# Surrogate-model predictions for known or invented materials (not calculations)

According to ML-r2SCAN+rVV10 with HSE06 band edges, Zr3Te(100)/InGaN2(110) [wurtzite (10-10)], coincidence cell 4 (remark: this method failed a lab check) has a φBn of -0.26 eV. According to ML-r2SCAN+rVV10 with HSE06 band edges, Pmmn Ag3Sn(100) on P31c Si3N4(10-10) (remark: this method failed a lab check) has a φBn of 4.35 eV. At the ML-r2SCAN+rVV10 with HSE06 band edges level, Pr(0001)/HfSiO4(110) (remark: this method failed a lab check; 4f levels left out) shows a φBn of 1.76 eV. At the ML-r2SCAN+rVV10 with HSE06 band edges level, WN(0001)/Ba4As2O(001) (remark: this method failed a lab check) shows a φBn of 0.28 eV. According to ML-r2SCAN+rVV10 with HSE06 band edges, Al(111)/TeO2(101) (remark: this method failed a lab check) has a φBn of 1.30 eV. At the ML-r2SCAN+rVV10 with HSE06 band edges level, P63/mmc Nb2GaC(0001) on I-42d MgGeP2(100) (remark: this method failed a lab check) shows a φBn of 1.12 eV. At the ML-r2SCAN+rVV10 with HSE06 band edges level, body-centered cubic W(110)/YNiBi(110) (remark: this method failed a lab check) shows a φBn of 0.06 eV. According to ML-r2SCAN+rVV10 with HSE06 band edges, Ga(001)/BaAgSb(10-10) (remark: this method failed a lab check) has a φBn of 0.56 eV. At the ML-r2SCAN+rVV10 with HSE06 band edges level, HfMo2(100)/LuTaO4(010) (remark: this method failed a lab check) shows a φBn of 1.06 eV. At the ML-r2SCAN+rVV10 with HSE06 band edges level, Fm-3m NbN(100) on Fm-3m CaF2(111) (remark: this method failed a lab check) shows a φBn of 2.16 eV. According to ML-r2SCAN+rVV10 with HSE06 band edges, HfB2(10-11)/BP(110) (remark: this method failed a lab check) has a φBn of 1.21 eV. At the ML-r2SCAN+rVV10 with HSE06 band edges level, CuAu3(100)/Zn2SnO4(010) [spinel (110)] (remark: this method failed a lab check) shows a φBn of 0.65 eV. According to ML-r2SCAN+rVV10 with HSE06 band edges, A15 W(100)/AlGaN2(010) [wurtzite (10-10)], coincidence cell 2 (remark: this method failed a lab check) has a φBn of 1.72 eV. According to ML-r2SCAN+rVV10 with HSE06 band edges, HgIn(11-20)/Cu2CdSiS4(110) (remark: this method failed a lab check) has a φBn of 1.17 eV. At the ML-r2SCAN+rVV10 with HSE06 band edges level, MgAg(100)/MoO3(100) (remark: this method failed a lab check) shows a φBn of 0.15 eV. According to ML-r2SCAN+rVV10 with HSE06 band edges, RuO2(100)/PbS(100) (remark: this method failed a lab check) has a φBn of 0.41 eV. At the ML-r2SCAN+rVV10 with HSE06 band edges level, CoSi2(111)/ilmenite-type CaSnO3(10-14) (remark: this method failed a lab check) shows a φBn of 0.70 eV. According to ML-r2SCAN+rVV10 with HSE06 band edges, Ba3SnO(100)/RbBr(100), coincidence cell 3 (remark: this method failed a lab check) has a φBn of 0.55 eV. According to ML-r2SCAN+rVV10 with HSE06 band edges, P63/mmc Ti(0001) on Pc Ag2ZnSiS4(010) (remark: this method failed a lab check) has a φBn of 0.92 eV. According to ML-r2SCAN+rVV10 with HSE06 band edges, Pnma Nb2C(011) on Pna21 MgSiN2(100) (remark: this method failed a lab check) has a φBn of 2.73 eV. According to ML-r2SCAN+rVV10 with HSE06 band edges, ScAl3(111)/MgBr2(0001) (remark: this method failed a lab check) has a φBn of 1.60 eV. At the ML-r2SCAN+rVV10 with HSE06 band edges level, I-43d Cu15Si4(100) on R-3 ZnPtF6(01-12) (remark: this method failed a lab check) shows a φBn of 0.98 eV. According to ML-r2SCAN+rVV10 with HSE06 band edges, ThRh3(110)/SrMg2As2(0001) (remark: this method failed a lab check) has a φBn of 0.83 eV. At the ML-r2SCAN+rVV10 with HSE06 band edges level, YH2(110)/SiO2(110) (I-42d), coincidence cell 2 (remark: this method failed a lab check) shows a φBn of 2.12 eV. According to ML-r2SCAN+rVV10 with HSE06 band edges, VH2(110)/Li3Sb(111), coincidence cell 2 (remark: this method failed a lab check) has a φBn of 0.63 eV. At the ML-r2SCAN+rVV10 with HSE06 band edges level, CuAl(001)/BaTe2(101) (remark: this method failed a lab check) shows a φBn of 0.90 eV. According to ML-r2SCAN+rVV10 with HSE06 band edges, monoclinic MoO2(10-1)/tetragonal GeO2(100) (remark: this method failed a lab check) has a φBn of 0.60 eV. At the ML-r2SCAN+rVV10 with HSE06 band edges level, Cu(111)/In2Ge2O7(010) (remark: this method failed a lab check) shows a φBn of 0.64 eV. At the ML-r2SCAN+rVV10 with HSE06 band edges level, TiSi2(010) (Fddd)/BiCuS2(100), coincidence cell 3 (remark: this method failed a lab check) shows a φBn of 0.35 eV. According to ML-r2SCAN+rVV10 with HSE06 band edges, TaO2(100)/PrNbO4(010) (remark: this method failed a lab check; 4f levels left out) has a φBn of 0.72 eV. At the ML-r2SCAN+rVV10 with HSE06 band edges level, PtSi(100)/CaZn2As2(0001) (remark: this method failed a lab check) shows a φBn of 0.93 eV. At the ML-r2SCAN+rVV10 with HSE06 band edges level, Zr5Te4(110)/KDyS2(10-14) (remark: this method failed a lab check; 4f levels left out) shows a φBn of 0.68 eV.